ML-DFT (r2SCAN) predicts that CdAl2S4 (Pnma) has a high-frequency dielectric constant ε$_∞$ (r2SCAN) of 5.3.

ML-hybrid DFT (HSE06) predicts that Cd3GaB6PO12 (R3m) has a high-frequency dielectric constant ε$_∞$ of 3.5.

ML-DFT (r2SCAN) gives Cs4UO5 (I4/m) a high-frequency dielectric constant ε$_∞$ of 3.5.

ML-hybrid DFT (HSE06) predicts that zinc magnesium selenide (Zn$_3$MgSe$_4$) (No. 215) has a high-frequency dielectric constant ε$_∞$ of 5.5.

ML-hybrid DFT (HSE06) gives Ra$_2$Sr$_2$V$_4$S$_7$O$_7$ (No. 166) a high-frequency dielectric constant ε$_∞$ of 4.2.

ML-hybrid DFT (HSE06) predicts that BaPtC2 (I-4c2) has a high-frequency dielectric constant ε$_∞$ of 9.

ML-DFT (r2SCAN) predicts that CsLi2TlTiO4 (P-1) has a high-frequency dielectric constant ε$_∞$ (r2SCAN) of 3.6.

ML-r2SCAN and r2SCAN+rVV10 gives Ra$_4$TeSeO$_2$ (No. 10) a high-frequency dielectric constant ε$_∞$ of 4.8.

ML-r2SCAN and r2SCAN+rVV10 predicts that Mg$_8$Te$_7$S (No. 2) has a high-frequency dielectric constant ε$_∞$ of 5.1.

ML-DFT (r2SCAN) gives Ag$_2$ZnGeTe$_4$ (No. 82) a high-frequency dielectric constant ε$_∞$ (r2SCAN) of 12.

ML-r2SCAN and HSE06 predicts that zirconium tantalum oxide (Zr$_2$Ta$_2$O$_9$) (No. 10) has a high-frequency dielectric constant ε$_∞$ of 4.6.

ML-DFT (r2SCAN) gives magnesium zinc rhenium telluride (Mg$_{12}$Zn$_3$ReTe$_{16}$) (No. 217) a high-frequency dielectric constant ε$_∞$ (r2SCAN) of 5.7.